Formula & Space group & System & Theory & Remark & Result \\
\hline
Yb4As3VO14 & No. 5 & - & ML-r2SCAN+U & - & predicted E_gap 0.00 eV \\
NaCaAs & No. 189 & O on the As site & ML-HSE06 & further charges may be stable & transition level ε(+1/0) measured from the VBM 1.26 eV \\
SrOsZn2 & No. 63 & - & ML-r2SCAN & - & unscreened plasma frequency 3.51 eV \\
Zr3Ga2/Ge(111) & - & - & ML-r2SCAN with HSE06 band edges & this method failed a lab check & ΦBn 0.49 eV \\
(1 1 0)-oriented C15H16O2S surface & No. 2 & from the bulk band edges & ML-r2SCAN+rVV10 & - & VBM depth below vacuum 5.43 eV \\
Sc4GeC2 & No. 166 & - & ML-r2SCAN+D4 & - & ΔHf -0.67 eV/atom \\
ordered Ga0.5Al0.5N & No. 33 & Si on the Ga site & ML-r2SCAN with HSE06 band edges & further charges may be stable & transition level ε(+1/0) measured from the VBM 4.46 eV \\
InxAl1−xP (x = 0.1875)/GaAs interface, coherently strained to (001)-oriented ZnSe0.5Te0.5 & - & - & ML-HSE06+SOC & this method failed a lab check & conduction-band offset (GaAs minus In0.1875Al0.8125P) -0.13 eV \\
Na4UO2(PO4)2 & P42/nmc & - & ML-r2SCAN & - & static dielectric constant 8.0 \\
RbLuS2(0001) (R-3m)/CuSbS2(001) (Pnma) junction & - & - & ML-r2SCAN+rVV10 with HSE06 band edges & - & valence-band offset (RbLuS2 minus CuSbS2) 0.96 eV \\
Hf$_{22.6}$Ti$_{5.8}$Al$_{5.1}$Si$_{2.9}$O$_{49.5}$N$_{14}$ glass & - & - & ML-r2SCAN with HSE06's shift & a learned potential made the glass; this method failed a lab check & predicted band gap energy by the Tauc method 3.56 eV \\
MgAl2SiN4 & No. 31 & - & ML-DD-RSH-CAM with spin-orbit coupling & - & predicted E_gap 6.54 eV \\
BiY3O6 & No. 5 & bismuth–yttrium anti-site defect pair, charge: 0 & ML-r2SCAN & - & E_f (close antisite pair) 0.28 eV \\
CaSi2C8 & No. 14 & - & ML-HSE06 & - & ΔHf -0.01 eV/atom \\
Ba2AgSb & No. 63 & Te on the Sb site & ML-DD-RSH-CAM & further charges may be stable & transition level ε(+1/0) measured from the VBM 0.34 eV \\
Yb2RuOsO6 & No. 66 & - & ML-r2SCAN & - & ΔHf -2.16 eV/atom \\
Rb2KRh(GeN)6 & No. 14 & - & ML-r2SCAN & without LO-TO splitting & ω_max(Γ) 811 cm^-1 \\
Na2CuAlF7 & No. 74 & - & ML-r2SCAN+U & - & hole effective mass mh* 10.5 m0 \\
LaTiVN4 & No. 147 & - & ML-r2SCAN & - & predicted E_gap 1.82 eV \\
Cu3Zn2O5 & No. 139 & - & ML-r2SCAN & - & predicted E_gap 0.13 eV \\
RhSi on 3C-SiC(110) & - & - & ML-r2SCAN with HSE06 band edges & this method failed a lab check & ΦBn 0.62 eV \\
Ca6Ag16N & No. 229 & neutral N vacancy, N-rich regime & ML-r2SCAN & - & defect formation enthalpy ΔHf 1.83 eV \\
(3 2 1)-oriented LiTlMnCl4 surface & No. 87 & - & ML-r2SCAN+U+rVV10 & - & surface formation energy 0.31 J m-2 \\
Ag22Cu8TiZn8MoAs40 & P-4 & neutral Cu vacancy, Cu-rich & ML-r2SCAN & - & defect formation enthalpy ΔHf 0.70 eV \\